Estimated by a model fitted to DFT

Within ML-estimated r2SCAN, Re_La bound to a nearest-neighbour La vacancy, q = -3 in La2O3 [P-3m1] (hexagonal) is found to have a kinetic barrier to long-range diffusion of 2.12 eV.

Ag on Zr's site next to interstitial F in monoclinic ZrO2 was studied in ML-estimated HSE06, where its binding energy (positive if they attract) (Ag_Zr(0) + F_i(0) → Ag_Zr–F_i(0)) equals 1.37 eV.

Within estimated HSE06, a C atom occupying an O site next to Mg on the Zn site in wurtzite ZnO [P63mc] (remark: shallow levels aren't counted) is found to have a ε(+1/0) measured down from the conduction band edge of 1.57 eV.

Within surrogate HSE06, S occupying one N site paired with the Cr interstitial at nearest-neighbour distance in wurtzite GaN is found to have a complex binding energy, S_N(+1) + Cr_i(+1) → S_N–Cr_i(+2) of -0.64 eV.

Within ML-HSE06, Sn on the Hf sublattice with Ta occupying one Hf site as its nearest neighbour in o-HfO2 [Pca21] is found to have a binding energy for Sn_Hf(0) + Ta_Hf(+1) → Sn_Hf–Ta_Hf(+1) of 0.13 eV.

Within ML-estimated HSE06, the Cd-on-Ga substitution adjacent to La at a site normally held by Ga in beta-Ga2O3 is found to have a reaction energy gain for Cd_Ga(+1) + La_Ga(0) → Cd_Ga–La_Ga(+1) of 0.32 eV.

Within ML-predicted HSE06, interstitial tungsten diffusion in InP [F-43m] (zinc-blende, charge +1) is found to have an activation energy for migration of 1.12 eV.

Ar migration by the interstitial mechanism in HfZrO4 [Pc] (ordered ferroelectric, charge 0) was studied in ML-predicted r2SCAN, where its energy barrier for diffusion (excluding formation) equals 1.54 eV.

Within estimated HSE06, the nearest-neighbour pair of Cu at a site normally held by In and a single Be atom replacing In in bixbyite In2O3 [Ia-3] is found to have a binding energy in the neutral charge state of 0.86 eV.

A complex of niobium substituting for molybdenum and a carbon interstitial in bulk 2H-MoS2 was studied in surrogate HSE06 (remark: shallow levels aren't counted), where its transition level above valence band (0/-1) equals 1.27 eV.

Within surrogate HSE06 hybrid DFT, vanadium (V, which isn't a vacancy) on Si's site next to interstitial Mn in 4H-SiC [P63mc] (remark: shallow levels aren't counted) is found to have a (-/0) level relative to the valence band maximum of 2.62 eV.

Within surrogate HSE06, the 1NN complex of the Cu_B substitutional defect with one Ti atom in place of a host B atom in bulk hexagonal BN is found to have a E_B (neutral) of 3.02 eV.